formula & space group & system & method & remark & (0/+) donor level above the valence band [eV] \\
\hline
orthorhombic CuBSe$_2$ & Pna2$_1$, orthorhombic & substitutional chromium on the copper site (Cr$_{Cu}$) & ML-HSE & further charges may be stable & 0.57 \\
rhombohedral LiAsF$_6$ & R-3, rhombohedral & interstitial hydrogen (H$_{i}$) & ML-DD-RSH-CAM & further charges may be stable & 8.80 \\
SrAu2O4 & I41/a & Au vacancy & ML-HSE & further charges may be stable & 1.04 \\
K2(SH)(SeH) & Pm & Pt on S's site & ML-HSE & further charges may be stable & 1.10 \\
Hg2GeO4 & Fddd & Sb on Ge's site & ML-DD-RSH-CAM & further charges may be stable & 3.28 \\
GaSiP & Imm2 & Se on P's site & ML-r2SCAN with HSE06 band edges & further charges may be stable & 1.67 \\
Cu2SiSe3 & Cc & P on Si's site & ML-DD-RSH-CAM & further charges may be stable & 0.42 \\
RuSb2 & Pnnm & Sn on Sb's site & ML-HSE & further charges may be stable & 0.06 \\
Ni2SiO4 & I-42d & Pm on Ni's site & ML-HSE & further charges may be stable; 4f levels left out & 3.71 \\
orthorhombic In$_4$SeS$_5$ & Pmmn, orthorhombic & indium on the selenium site (In$_{Se}$) & ML-DD-RSH-CAM & further charges may be stable & 1.60 \\
trigonal MgAl$_2$C$_2$ & P-3m1, trigonal & substitutional silicon on the aluminum site (Si$_{Al}$) & ML-HSE & further charges may be stable & 2.53 \\
cubic TiPtGe & F-43m, cubic & substitutional niobium on the titanium site (Nb$_{Ti}$) & ML-HSE & further charges may be stable & 1.32 \\
cubic Cr$_4$SiSe$_8$ & F-43m, cubic & substitutional manganese on the silicon site (Mn$_{Si}$) & ML-HSE & further charges may be stable & 0.02 \\
cubic NaPrTe$_2$ & Fd-3m, cubic & substitutional bromine on the tellurium site (Br$_{Te}$) & ML-r2SCAN+rVV10 with HSE06 band edges & further charges may be stable; 4f levels left out & 1.59 \\
monoclinic Al$_2$Se$_3$ & Cc, monoclinic & aluminum on the selenium site (Al$_{Se}$) & ML-HSE & further charges may be stable & 1.69 \\
monoclinic BaPd(PO$_4$)$_2$ & C2/m, monoclinic & substitutional scandium on the palladium site (Sc$_{Pd}$) & ML-r2SCAN with HSE06 band edges & further charges may be stable & 0.32 \\
orthorhombic KLaSiS$_4$ & P2$_1$2$_1$2$_1$, orthorhombic & lanthanum on the potassium site (La$_{K}$) & ML-DD-RSH-CAM & further charges may be stable & 3.75 \\
tetragonal ScTaO$_4$ & I4$_1$md, tetragonal & vacancy on the tantalum sublattice (V$_{Ta}$) & ML-r2SCAN with HSE06 band edges & further charges may be stable & 0.68 \\
SnGe3O8 & Immm & Sb on Ge's site & ML-HSE & further charges may be stable & 3.31 \\
AgSbS2 & C2/c & Eu on Ag's site & ML-r2SCAN with HSE06 band edges & further charges may be stable & 1.82 \\
rock-salt MgO & - & substitutional vanadium on the magnesium site & ML-HSE & further charges may be stable & 4.09 \\
orthorhombic MgGeN$_2$ & Pna2$_1$, orthorhombic & germanium on the nitrogen site (Ge$_{N}$) & ML-DD-RSH-CAM & further charges may be stable & 1.98 \\
orthorhombic YWB$_4$ & Pbam, orthorhombic & interstitial hydrogen (H$_{i}$) & ML-HSE & further charges may be stable & 0.40 \\
Li8PbO6 & R-3 & N on O's site & ML-HSE & further charges may be stable & 1.33 \\